Rough figures, taken from calculations and perturbed at random.

The approximate r2SCAN value of the trap level E$_t$ − E$_v$ (-2/-1) for Ta$_\text{Hf}$–Al$_\text{Hf}$ in ferroelectric orthorhombic HfO$_2$ is 4.47 eV.
Our approximate PBE0 estimate of the trap level E$_t$ − E$_v$ (-1/0) for Sr$_\text{Hf}$–N$_\text{O}$ in orthorhombic HfO$_2$ (Pca2$_1$, orthorhombic) is about 2.7 eV.
Question: For Sr$_\text{Zr}$–Nb$_\text{Zr}$ in monoclinic ZrO$_2$ (P2$_1$/c, monoclinic) (remark: the host may rearrange around Nb_Zr–Sr_Zr(+1)), what is the trap level E$_t$ − E$_v$ (-1/+1) in approximate HSE06? Answer: about 1.05 eV.
The trap level E$_t$ − E$_v$ (0/+1) that approximate HSE06 assigns to Mn$_\text{Ga}$–In$_\text{Ga}$ in alpha-GaN is 1.28 eV.
Applied to F on O's site next to Mg on Hf's site in HfZrO4 (Pc, an ordered alloy) (remark: the host may rearrange around F_O–Mg_Hf(+1)), approximate HSE06 gives the trap level E$_t$ − E$_v$ (-1/+1) as 1.31 eV.
Turning to Mo$_\text{In}$–F$_\text{O}$ in c-In$_2$O$_3$, the approximate PBE0 trap level E$_t$ − E$_v$ (+3/+4) amounts to 1.87 eV.
Approximate HSE06 predicts the trap level E$_t$ − E$_v$ (+1/+3) for S$_\text{O}$–Nb$_\text{Hf}$ in monoclinic HfO$_2$ (remark: a level of Nb_Hf–S_O may be missing) to be about 1.88 eV.
The approximate HSE06 data give the trap level E$_t$ − E$_v$ (-1/0) for Ge on Si's site next to Sn on Si's site in alpha-quartz SiO2 (P3221) as 6.32 eV.
With the approximate HSE06 functional, the trap level E$_t$ − E$_v$ (+2/+3) for F$_\text{i}$–N$_\text{O}$ in baddeleyite-type HfO$_2$ (remark: N_O–F_i(+3) can rearrange into a lower defect; the host may rearrange around N_O–F_i(+3); N_O–F_i(+2) can rearrange into a lower defect; the host may rearrange around N_O–F_i(+2); N_O–F_i can rearrange into a lower defect) works out to about 1.65 eV.
For N on O's site next to Sr on Hf's site in HfO2 (Pca21) (remark: the host may rearrange around N_O–Sr_Hf(+3)), we find the approximate r2SCAN trap level E$_t$ − E$_v$ (+2/+3) to be about 0.1 eV.
For a system consisting of Mg$_\text{Hf}$–La$_\text{Hf}$ in ferroelectric orthorhombic HfO$_2$, the approximate HSE06 trap level E$_t$ − E$_v$ (-1/0) is 0.94 eV.
Entry for C on O's site next to C on O's site in monoclinic ZrO2 (P21/c) (remark: a level of C_O–C_O may be missing): approximate HSE06 trap level E$_t$ − E$_v$ (-4/-2) = 4.89 eV.
The approximate r2SCAN trap level E$_t$ − E$_v$ (+1/+2) for F$_\text{i}$–F$_\text{O}$ in monoclinic ZrO$_2$ (remark: F_O–F_i(+2) can rearrange into a lower defect; F_O–F_i can rearrange into a lower defect) is about 0.1 eV.
Based on approximate r2SCAN, the trap level E$_t$ − E$_v$ (-2/-1) for Ga$_\text{As}$–C$_\text{As}$ in zinc blende GaAs (F$\bar{4}$3m, cubic) is estimated at 0.7 eV.
Going by approximate PBE0, the trap level E$_t$ − E$_v$ (0/+3) for N on O's site next to Ta on Zr's site in monoclinic ZrO2 (P21/c) should be 2.29 eV.
We report the approximate PBE0 trap level E$_t$ − E$_v$ (-1/0) for Ti$_\text{Hf}$–Al$_\text{Hf}$ in monoclinic HfO$_2$ (P2$_1$/c, monoclinic) as 1.7 eV.
The approximate HSE06 functional places the trap level E$_t$ − E$_v$ (-1/0) for the Al$_\text{Si}$ defect in zinc blende SiC (remark: Al_Si(0) may not be converged) at about 0.59 eV.
The entry for the Ta$_\text{Hf}$ defect in orthorhombic HfO$_2$ (Pca2$_1$, orthorhombic) records the approximate r2SCAN trap level E$_t$ − E$_v$ (-1/0) as 3.79 eV.
